Every entry in this file is a machine-learned estimate of what the listed functional would return, not a calculated or measured result. Some random noise has been added.

In the estimated hybrid DFT (HSE06) description of a pair made of a substitutional F atom and an Al interstitial defect in Si, the binding energy (positive if they attract) (between neutral defects) is 3.6 eV.
For scandium replacing silicon neighboring fluorine replacing silicon in zinc-blende SiGe (F-43m, compositionally ordered alloy), the pair binding energy (neutral pair from neutral constituents, positive if bound) at the estimated hybrid DFT (HSE06) level of theory is 2.5 eV.
Next is Li on Si's site next to W on Si's site in zinc-blende SiGe (F-43m, an ordered alloy), where estimated hybrid DFT (HSE06) puts the pair binding energy for neutral pair from neutral constituents (energy released on pairing) at 0.93 eV.
For a system consisting of one Zn atom in an interstitial position trapped by the vacancy-centred Al3V cluster in diamond-cubic Ge (Fd-3m) (remark: all defects neutral), the estimated hybrid DFT (HSE06) interstitial-to-cluster binding energy is about 2.76 eV.
Our estimated hybrid DFT (HSE06) estimate of the binding energy E_b for neutral defects (isolated defects minus complex) for C on Si's site next to Re on Ge's site in zinc-blende SiGe (F-43m, an ordered alloy) is about 0.82 eV.
Our estimated hybrid DFT (HSE06) estimate of the binding energy E_b for neutral pair from neutral constituents (energy released on pairing) for the H_{Si}–Sc_{Si} complex in elemental silicon is 3.02 eV.
In estimated hybrid DFT (HSE06), the trap binding energy (last interstitial only, all species neutral, positive if trapped) associated with diamond-cubic Ge (Fd-3m) containing the O_i defect attached to the C4V complex is 1.8 eV.
Estimated hybrid DFT (HSE06) predicts the binding energy (positive if they attract) (between neutral defects) for a substitutional Ti impurity neighboring a substitutional Ga impurity in Si-I to be 0.66 eV.
